# Machine-learning estimates

ML-r2SCAN+rVV10 gives the (310) surface of LiBaNbTe4 in I-4 an E_vac − E_VBM of 5.3 eV.
ML-r2SCAN with HSE06 band edges predicts that a H interstitial defect (Hᵢ) in Ca₃Zn₃Te₂O₁₂ garnet (at the allowed chemical potentials that minimize its formation energy) (remark: further charges may be stable) has a formation energy (E_F = E_g/2) of 0.3 eV.
ML-DFT-r2SCAN gives GaP(001) contacted by YIr₂ an interface energy per unit area of 0.3 J m-2.
ML-DFT-HSE06 gives Be₃WN₄ in P4̄3m a predicted E_gap of 4.3 eV.
ML-DFT-PBEsol gives GaIrRu3 in Fm-3m a bulk resistivity at room temperature of 19 μΩ·cm.
ML-DFT-r2SCAN gives Fe₄Cu(210) surface in I4/m an electron work function of 4.4 eV.
ML-r2SCAN with HSE06's shift gives a-Hf₀.₄Zr₀.₂₃Mg₀.₂₁Al₀.₁₆O₁.₇₁ (remark: a learned potential made the glass; this method failed a lab check) a predicted optical band gap (Tauc) of 5.5 eV.
ML-r2SCAN+rVV10 gives Ge₄Pt₂N₆O₃(100) surface in Cm a surface energy of 1.4 J m-2.